Surrogate-model predictions for known or invented materials.

ML-r2SCAN shifted to the HSE06 gap run on monoclinic Ag1 Ca2 Mo1 O6 [Cm] finished: long-wavelength birefringence = 0.50
ML-r2SCAN shifted to the HSE06 gap run on YZn3As3 [P63/mmc] finished: long-wavelength birefringence = 0.074
ML-r2SCAN+U+rVV10 shifted to the HSE06 gap run on Cs2Ca2VCdCl12 [R-3] finished: long-wavelength birefringence = 0.0117
ML-r2SCAN+rVV10 shifted to the HSE06 gap run on monoclinic C10H15I3O4 [Pc] finished: long-wavelength birefringence = 0.173
ML-r2SCAN shifted to the HSE06 gap run on rhombohedral Ba1 Cs2 O8 S2 [R-3m] finished: long-wavelength birefringence = 0.0044
ML-r2SCAN+rVV10 shifted to the HSE06 gap run on monoclinic C7H11MnBr2O4Nb [P21] finished: long-wavelength birefringence = 0.071
ML-r2SCAN+rVV10 shifted to the HSE06 gap run on monoclinic K2 O2 Pb1 [P21/c] finished: long-wavelength birefringence = 0.064
ML-r2SCAN shifted to the HSE06 gap run on HfTi2O6 [P-31m] finished: long-wavelength birefringence = 0.113
ML-r2SCAN shifted to the HSE06 gap run on monoclinic Ba2 H6 Mg1 O6 [P21/c] finished: long-wavelength birefringence = 0.0110
ML-r2SCAN+rVV10 shifted to the HSE06 gap run on orthorhombic Ba4 Fe2 Sb4 Te13 [Pnnm] finished: long-wavelength birefringence = 0.38
ML-r2SCAN+rVV10 shifted to the HSE06 gap run on tetragonal Ag2 Cs1 P1 Se4 [I-4] finished: long-wavelength birefringence = 0.089
ML-r2SCAN+rVV10 shifted to the HSE06 gap run on monoclinic C8H16HgN6In2 [C2/c] finished: long-wavelength birefringence = 0.088
ML-r2SCAN shifted to the HSE06 gap run on orthorhombic Cs1 Ga2 O7 Rb1 Sb2 [Imm2] finished: long-wavelength birefringence = 0.058
ML-r2SCAN shifted to the HSE06 gap run on monoclinic Cu1 Mg1 O8 S2 [P21/c] finished: long-wavelength birefringence = 0.072
ML-r2SCAN shifted to the HSE06 gap run on monoclinic As1 O5 V1 [Cc] finished: long-wavelength birefringence = 0.131
ML-r2SCAN shifted to the HSE06 gap run on monoclinic Bi1 Cs1 Na2 O3 [C2/m] finished: long-wavelength birefringence = 0.071
ML-r2SCAN+rVV10 shifted to the HSE06 gap run on triclinic Br2 Cu1 H32 O10 Te12 [P-1] finished: long-wavelength birefringence = 0.175
ML-r2SCAN shifted to the HSE06 gap run on monoclinic Be2 Mg1 O8 P2 [P21/c] finished: long-wavelength birefringence = 0.0121
ML-r2SCAN+U shifted to the HSE06 gap run on orthorhombic F3 O1 Rb1 V1 [Pnma] finished: long-wavelength birefringence = 0.161
ML-r2SCAN shifted to the HSE06 gap run on orthorhombic Ba1 Ca1 O6 Os1 [Pmm2] finished: long-wavelength birefringence = 0.040
ML-r2SCAN+U shifted to the HSE06 gap run on triclinic F24 Ni1 Sn3 V4 [P-1] finished: long-wavelength birefringence = 0.051
ML-r2SCAN shifted to the HSE06 gap run on trigonal B6 Ca3 Na2 O25 Si6 [P3] finished: long-wavelength birefringence = 0.0102
ML-r2SCAN+rVV10 shifted to the HSE06 gap run on tetragonal Br1 Cl1 Pd1 Te1 [P4bm] finished: long-wavelength birefringence = 0.65
ML-r2SCAN shifted to the HSE06 gap run on Ca4Ga6CrO16 [I-4] finished: long-wavelength birefringence = 0.0157
ML-r2SCAN+rVV10 shifted to the HSE06 gap run on orthorhombic Cl1 I3 Pu1 [Imma] finished: long-wavelength birefringence = 0.44
ML-r2SCAN+rVV10 shifted to the HSE06 gap run on CsFrGeS3 [C2/m] finished: long-wavelength birefringence = 0.120
ML-r2SCAN+rVV10 shifted to the HSE06 gap run on B18H16O4S2 [P-1] finished: long-wavelength birefringence = 0.157
ML-r2SCAN+rVV10 shifted to the HSE06 gap run on monoclinic Br3 Hg2 Te1 [P21/c] finished: long-wavelength birefringence = 0.191
ML-r2SCAN shifted to the HSE06 gap run on tetragonal Be1 O7 Pb2 Si2 [P42/mnm] finished: long-wavelength birefringence = 0.0238
ML-r2SCAN+rVV10 shifted to the HSE06 gap run on Ba2N2S [C2/c] finished: long-wavelength birefringence = 0.45
ML-r2SCAN shifted to the HSE06 gap run on orthorhombic Be1 Rb1 S3 Y1 [Cmcm] finished: long-wavelength birefringence = 0.103
ML-r2SCAN shifted to the HSE06 gap run on orthorhombic Cs2 F4 Te1 [Cmcm] finished: long-wavelength birefringence = 0.154